| formula | symmetry | theory | total (electronic + ionic) dielectric constant |
|---|---|---|---|
| Ba3SrCa2W2O12 | R3m | ML-DFT (r2SCAN) | 33.2 |
| Ag2TeS3 | P21/c | ML-DFT (r2SCAN) | 13.6 |
| orthorhombic RbTiOF3 | Ama2 | ML-r2SCANh | 9.8 |
| KIn3Cl4 | R3m | ML-r2SCAN+rVV10 and PBEsol | 25.2 |